Calculated results with some random noise added

monoclinic hafnium dioxide (No. 14), Sr_Hf–Fᵢ center
functional: approximate HSE06
remark: Sr_Hf–F_i(0) can rearrange into a lower defect; the host may rearrange around Sr_Hf–F_i(0); Sr_Hf–F_i can rearrange into a lower defect; the host may rearrange around Sr_Hf(0); the host may rearrange around F_i(0); F_i can rearrange into a lower defect
complex binding energy for Sr_Hf⁰ + Fᵢ⁰ -> (Sr_Hf-Fᵢ)⁰ (isolated defects minus complex): 2.26 eV

4H-SiC (P63mc), B on Si's site next to C on Si's site
functional: approximate HSE06
complex binding energy for neutral defects (isolated defects minus complex): 0.42 eV

gallium mononitride, S_N–v_N center
functional: approximate HSE06
complex binding energy for S_N⁺ + v_N⁻ -> (S_N-v_N)⁰ (isolated defects minus complex): 0.93 eV

elemental silicon, Sb_Si–Oᵢ center
functional: approximate HSE06
complex binding energy for n-type limit, E_F = E_c (isolated defects minus complex): 0.01 eV

2H-WSe2 (P63/mmc), Ta on W's site next to a vacancy of W
functional: approximate HSE06
complex binding energy for Ta_W⁻ + v_W⁰ + h⁺ -> (Ta_W-v_W)⁰ (isolated defects minus complex): 0.87 eV

monoclinic zirconium oxide (No. 14), Al_Zr–Mg_Zr center
functional: approximate HSE06
remark: the host may rearrange around Al_Zr–Mg_Zr(-1)
complex binding energy for Al_Zr⁻ + Mg_Zr⁰ -> (Al_Zr-Mg_Zr)⁻ (isolated defects minus complex): 1.08 eV

α-quartz SiO2 (P3221), C on O's site next to N on O's site
functional: approximate HSE06
complex binding energy for C_O⁰ + N_O⁰ -> (C_O-N_O)⁰ (isolated defects minus complex): 2.23 eV

β-gallia (No. 12), S_O–v_O center
functional: approximate HSE06
remark: S_O–v_O(+6) may not be converged; the host may rearrange around S_O–v_O(+6); S_O(+4) may not be converged; the host may rearrange around S_O(+4)
complex binding energy for S_O⁴⁺ + v_O²⁺ -> (S_O-v_O)⁶⁺ (isolated defects minus complex): -1.95 eV